Neural-network predictions:

Within ML-r²SCAN, P42S58 glass (remark: a learned potential made the glass) is found to have a static k value of 7.0.
Within ML-r²SCAN, amorphous Hf61Si26Y13 oxide (remark: a learned potential made the glass) is found to have a static k value of 14.
Within ML-r²SCAN, Hf0.46Zr0.36Al0.18OxNy glass (N/(N+O) = 0.39) (remark: a learned potential made the glass) is found to have a static k value of 23.
Within ML-r²SCAN, amorphous Zr36Y24Si22Ni18 oxynitride with 50% N (remark: a learned potential made the glass) is found to have a static k value of 20.
Si0.61Y0.26B0.13OxNy glass (N/(N+O) = 0.27) was studied in ML-r²SCAN (remark: a learned potential made the glass), where its static k value equals 9.
HfO2-SrO glass (29 mol% SrO, balance HfO2) was studied in ML-r²SCAN (remark: a learned potential made the glass), where its static k value equals 16.
P2O5-ZnO-GeO2 glass (34.2 mol% P2O5 and 28.2 mol% GeO2, balance ZnO) was studied in ML-r²SCAN (remark: a learned potential made the glass), where its static k value equals 6.5.
Within ML-r²SCAN, P11S25Se64 glass (remark: a learned potential made the glass) is found to have a static k value of 7.4.
Nb2O5-HfO2-SiO2 glass (36.6 mol% SiO2 and 22 mol% Nb2O5, balance HfO2) was studied in ML-r²SCAN (remark: a learned potential made the glass), where its static k value equals 13.
amorphous Sn58Ga33Si9 oxide was studied in ML-r²SCAN (remark: a learned potential made the glass), where its static k value equals 13.
SnO2-In2O3-ZnO-Ga2O3 glass (22.6 mol% In2O3, 14.2 mol% ZnO and 6.5 mol% Ga2O3, balance SnO2) was studied in ML-r²SCAN (remark: a learned potential made the glass), where its static k value equals 15.
Within ML-r²SCAN, Ge19Se29Si25Te27 glass (remark: a learned potential made the glass) is found to have a static k value of 12.
In2O3-HfO2-SnO2-Al2O3 glass (28.2 mol% SnO2, 25.5 mol% In2O3 and 8.7 mol% Al2O3, balance HfO2) was studied in ML-r²SCAN (remark: a learned potential made the glass), where its static k value equals 16.
Si0.66Y0.26Al0.08OxNy glass (N/(N+O) = 0.2) was studied in ML-r²SCAN (remark: a learned potential made the glass), where its static k value equals 9.
Within ML-r²SCAN, amorphous Hf87Al7Mg6 oxynitride with 40% N (remark: a learned potential made the glass) is found to have a static k value of 23.
Al2O3/B2O3/P2O5-doped SiO2 glass (6.9 mol% Al2O3, 4.6 mol% B2O3 and 4 mol% P2O5) was studied in ML-r²SCAN (remark: a learned potential made the glass), where its static k value equals 4.0.
Within ML-r²SCAN, ZnO-Al2O3-GeO2-HfO2 glass (15.5 mol% GeO2, 14.4 mol% HfO2 and 10.5 mol% Al2O3, balance ZnO) (remark: a learned potential made the glass) is found to have a static k value of 12.
SiO2-GeO2-Na2O glass (40.2 mol% GeO2 and 8.7 mol% Na2O, balance SiO2) was studied in ML-r²SCAN (remark: a learned potential made the glass), where its static k value equals 5.5.
Within ML-r²SCAN, amorphous Si58Co26Y16 oxide (remark: a learned potential made the glass) is found to have a static k value of 8.
Within ML-r²SCAN, amorphous Ni64Zr36 oxide (remark: a learned potential made the glass) is found to have a static k value of 18.
Within ML-r²SCAN, Si0.64Zr0.17Ca0.1Al0.09OxNy glass (N/(N+O) = 0.07) (remark: a learned potential made the glass) is found to have a static k value of 7.3.
amorphous Sn93Al7 oxide was studied in ML-r²SCAN (remark: a learned potential made the glass), where its static k value equals 14.
SiO2/La2O3-doped ZnO glass (14.8 mol% SiO2 and 5.8 mol% La2O3) was studied in ML-r²SCAN (remark: a learned potential made the glass), where its static k value equals 13.
Within ML-r²SCAN, Al2O3-Nb2O5-HfO2-TiO2 glass (15.4 mol% HfO2, 14.5 mol% Nb2O5 and 13.7 mol% TiO2, balance Al2O3) (remark: a learned potential made the glass) is found to have a static k value of 13.
amorphous Si53Ba40Zr7 oxynitride with 60% N was studied in ML-r²SCAN (remark: a learned potential made the glass), where its static k value equals 13.
Within ML-r²SCAN, amorphous Nb81Si19 oxynitride with 47% N (remark: a learned potential made the glass) is found to have a static k value of 25.
amorphous Sb44As30Se26 was studied in ML-r²SCAN (remark: a learned potential made the glass), where its static k value equals 32.
Within ML-r²SCAN, La0.51Al0.49OxNy glass (N/(N+O) = 0.45) (remark: a learned potential made the glass) is found to have a static k value of 21.
amorphous Mn42Hf40La18 oxide was studied in ML-r²SCAN (remark: a learned potential made the glass), where its static k value equals 17.
amorphous Zn63La23Al14 oxide was studied in ML-r²SCAN (remark: a learned potential made the glass), where its static k value equals 16.
H0.33N0.27B0.24Si0.16 glass (mass density 2.261 g cm⁻³) was studied in ML-r²SCAN (remark: a learned potential made the glass), where its static k value equals 8.
Ge34Si30Te36 glass was studied in ML-r²SCAN (remark: a learned potential made the glass), where its static k value equals 19.